Estimates for ideal, clean interfaces

Crystal, Method, Remark, Interface separation energy [J m⁻²]
Ni3P(100)/Ti5Si3(10-10) stack, estimated r²SCAN+rVV10, -, 4.7
GaAs(100)/VFeSb(100) stack, estimated r²SCAN+rVV10, -, 2.5
P63/mmc Mg(10-11) on C2 Ni5Ge3(110), estimated r²SCAN+rVV10, -, 2.4
P4/mbm Mo3B2(110) on Fm-3m Co(110), estimated r²SCAN+rVV10, -, 5.5
AlTi4N3(0001)/YAlO3(001) stack, estimated r²SCAN+rVV10, this method failed a lab check: work of separation, 2.4
PtSe2(0001)/CaAgAs(0001) stack, estimated r²SCAN+rVV10, this method failed a lab check: work of separation, 0.7
Cu3Au(100)/rhombohedral CuAlO2(01-12) stack, estimated r²SCAN+rVV10, this method failed a lab check: work of separation, 1.4
Pd(100)/Ar(100) stack, estimated r²SCAN+rVV10, this method failed a lab check: work of separation, 0.2